| Formula | Symmetry | Case | Functional | Result |
|---|---|---|---|---|
| MgTa2Mo | P4/mmm | - | ML-r²SCAN | smallest principal value of unscreened ħω_p 3.26 eV |
| Fe2GaB | P63/mmc | - | ML-r²SCAN | imaginary dielectric function ε_2 (interband only) at 1 eV 28.9 |
| MgHfGe3O9 | P-6c2 | at 300 K | ML-r²SCAN | lattice thermal conductivity including grain-boundary scattering (100 nm grains) 2.88 W/mK |
| Cs4K2Li3Al3H18 | P-1 | - | ML-r²SCAN | vibrational Helmholtz energy A_vib at 1000 K -133 meV atom⁻¹ |
| FrAlS2 | C2/c | - | ML-r²SCAN+rVV10 | c-axis electron effective mass 0.277 m₀ |
| SnNiN | Pnma | - | ML-r²SCAN | Debye characteristic temperature from the first moment of the phonon spectrum 526 K |
| Ni2MgN2 | I4/mmm | - | ML-r²SCAN | degree of spin polarization of the current 14 % |
| Sc6CBi2 | Fm-3m | - | ML-r²SCAN | daylight transmittance of a 10 nm film 41.0 % |